crystal & space group & functional & reflectance at a wavelength of 650 nm [%] \\
\hline
Pt3Cu4Ag2 & C2/m & ML-r2SCAN & 65.2 \\
Al6 Cu4 Np1 Sb2 & P-6m2, No. 187 & ML-r2SCAN & 58.1 \\
Ti3RhPd2 & P4/mmm & ML-r2SCAN & 55.4 \\
Co3 Cu1 La1 & P21/m, No. 11 & ML-r2SCAN & 57.8 \\